These calculated values have been blurred a little, so none is exact

Si-I, complex of an indium substitutional and the iron interstitial
functional: approximate HSE06
(+/0) defect level above the top of the valence band: 0.79 eV

rutile TiO2 (space group P42/mnm), Al on Ti's site
functional: approximate HSE06
remark: sensitive to the host's soft mode
(+/0) defect level above the top of the valence band: 0.21 eV

alpha-quartz SiO2 (space group P3221), Ga on Si's site next to Zr on Si's site
functional: approximate HSE06
remark: the host may rearrange around Ga_Si–Zr_Si(+1)
(+/0) defect level above the top of the valence band: 0.08 eV

wurtzite GaN, complex of phosphorus substituting for nitrogen and phosphorus substituting for nitrogen
functional: approximate HSE06
(2+/0) defect level above the top of the valence band: 1.41 eV

Ga1 In1 O4 Zn1 (space group P2/m), complex of fluorine substituting for oxygen and tungsten substituting for indium, compositionally ordered alloy
functional: approximate HSE06
remark: at or just beyond a band edge in HSE06
(2+/+) defect level above the top of the valence band: 3.01 eV

sapphire (Al<sub>2</sub>O<sub>3</sub>), complex of fluorine substituting for oxygen and magnesium substituting for aluminum
functional: approximate HSE06
(+/0) defect level above the top of the valence band: 0.17 eV

2H-MoS<sub>2</sub>, complex of carbon substituting for sulfur and carbon substituting for sulfur
functional: approximate HSE06
(-/2-) defect level above the top of the valence band: 0.5 eV

4H-SiC (space group P6<sub>3</sub>mc), complex of chlorine substituting for carbon and the fluorine interstitial
functional: approximate HSE06
(0/-) defect level above the top of the valence band: 2.93 eV

zinc-blende GaAs (space group F-43m), complex of nitrogen substituting for arsenic and the lithium interstitial
functional: approximate HSE06
remark: the host may rearrange around N_As–Li_i(-1)
(+/-) defect level above the top of the valence band: 1.4 eV

MgO (space group Fm-3m), Li on Mg's site next to Na on Mg's site
functional: approximate HSE06
(-/2-) defect level above the top of the valence band: 1.02 eV

wurtzite AlN, complex of zirconium substituting for aluminum and a nitrogen vacancy defect
functional: approximate HSE06
(-/2-) defect level above the top of the valence band: 5 eV

Hf1 O4 Zr1 (space group Pc), complex of tantalum substituting for hafnium and yttrium substituting for zirconium, compositionally ordered alloy
functional: approximate HSE06
remark: some electrons of Ta_Hf–Y_Zr(-4) may be the host's own; some electrons of Ta_Hf–Y_Zr(-5) may be the host's own; Ta_Hf–Y_Zr(-5) may not be converged
(4-/5-) defect level above the top of the valence band: 6.23 eV

CuAu-I ordered InGaAs2 (space group P-4m2), Be on Ga's site next to a vacancy of In, an ordered alloy
functional: approximate HSE06
remark: Be_Ga–v_In(-3) can rearrange into a lower defect; Be_Ga–v_In can rearrange into a lower defect; at or just beyond a band edge in HSE06
(2-/3-) defect level above the top of the valence band: 1.26 eV

zinc-blende GaP (space group F-43m), O on P's site
functional: approximate HSE06
(0/-) defect level above the top of the valence band: 1.82 eV

h-BN (space group P63/mmc), N on B's site next to interstitial H
functional: approximate HSE06
(+/0) defect level above the top of the valence band: 2.91 eV

rhombohedral perovskite LaAlO<sub>3</sub>, complex of fluorine substituting for oxygen and a lanthanum vacancy defect
functional: approximate HSE06
(+/0) defect level above the top of the valence band: 0.58 eV

bixbyite In<sub>2</sub>O<sub>3</sub> (space group Ia-3), complex of gallium substituting for indium and nitrogen substituting for oxygen
functional: approximate HSE06
(2+/+) defect level above the top of the valence band: 1.87 eV

cubic diamond (C), complex of an oxygen substitutional and an oxygen substitutional
functional: approximate HSE06
(+/0) defect level above the top of the valence band: 2.15 eV

cubic Sc2O3 (space group Ia-3), Si on Sc's site next to interstitial H
functional: approximate HSE06
(2+/0) defect level above the top of the valence band: 4.16 eV

monoclinic HfO<sub>2</sub> (space group P2<sub>1</sub>/c), complex of nitrogen substituting for oxygen and sulfur substituting for oxygen
functional: approximate HSE06
remark: N_O–S_O(+7) has rearranged away from the named sites; N_O–S_O(+7) may not be converged; N_O–S_O(+5) may not be converged; a level of N_O–S_O may be missing
(7+/5+) defect level above the top of the valence band: 0.6 eV

wurtzite ZnO (space group P6<sub>3</sub>mc), complex of aluminum substituting for zinc and tin substituting for zinc
functional: approximate HSE06
(3+/+) defect level above the top of the valence band: 2.11 eV

β-Si<sub>3</sub>N<sub>4</sub> (space group P6<sub>3</sub>/m), complex of boron substituting for silicon and carbon substituting for silicon
functional: approximate HSE06
remark: some electrons of B_Si–C_Si(-4) may be the host's own; B_Si–C_Si(-4) may not be converged
(3-/4-) defect level above the top of the valence band: 4.9 eV

zinc-blende SiGe, complex of tin substituting for germanium and the hydrogen interstitial, compositionally ordered alloy
functional: approximate HSE06
remark: Sn_Ge–H_i(+1) can rearrange into a lower defect
(+/-) defect level above the top of the valence band: 0.71 eV

cassiterite (SnO<sub>2</sub>), complex of aluminum substituting for tin and zinc substituting for tin
functional: approximate HSE06
(2-/3-) defect level above the top of the valence band: 1.78 eV

2H-WSe<sub>2</sub>, complex of molybdenum substituting for tungsten and a tungsten vacancy defect
functional: approximate HSE06
remark: at or just beyond a band edge in HSE06
(+/0) defect level above the top of the valence band: -0.09 eV

HfSiO4 (space group I41/amd), Ti on Hf's site next to a vacancy of Si
functional: approximate HSE06
remark: Ti_Hf–v_Si can rearrange into a lower defect
(-/3-) defect level above the top of the valence band: 2.72 eV